Calculated results with some random noise added

According to approximate HSE06, S at a site normally held by O next to a single Sn atom replacing Hf in monoclinic HfO2 (remark: a level of S_O–Sn_Hf may be missing) has a (0/-2) level measured from the valence band maximum of 4.63 eV.

According to approximate r2SCAN, the Br interstitial [-1] in ZnO (wurtzite) has a rate-limiting migration barrier (in all three dimensions) of 0.79 eV.

At the approximate HSE06 level, the Au interstitial, q = -1 in 4H-SiC shows an energy barrier for diffusion (excluding formation) (within the (0 0 1) plane) of 1.82 eV.

According to approximate HSE06, the nearest-neighbour configuration of La substituting for Hf and Ti at a site normally held by Hf in Hf0.5Zr0.5O2 in hafnia's polar orthorhombic form, with Hf and Zr in alternate (001) planes (remark: the host may rearrange around La_Hf–Ti_Hf(+2); the host may rearrange around La_Hf(+1)) has a complex binding energy for total charge +2 of 0.3 eV.

According to approximate HSE06, Sn on Si's site next to interstitial Cl in diamond cubic Si (remark: at or just beyond a band edge in HSE06) has a ε(0/-1) referenced to the valence band edge of 1.48 eV.

According to approximate HSE06, the Al_Ga-Sn_Ga pair in wurtzite GaN (P63mc) has a binding energy, neutral complex from neutral partners of -0.34 eV.

According to approximate HSE06, Br interstitial in charge state +1 in α-quartz SiO2 has a hopping barrier for long-range diffusion (along [0 0 1]) of 0.47 eV.

According to approximate HSE06, one F atom in place of a host O atom as a nearest neighbour of a single N atom replacing O in θ-Al2O3 has a fixed-charge binding energy for F_O(-1) + N_O(-1) → F_O–N_O(-2) of 0.28 eV.

According to approximate HSE06, Ti at a site normally held by Mg and Al occupying one Mg site side by side in rock-salt MgO has a thermodynamic +1/0 level above the valence band of 7.07 eV.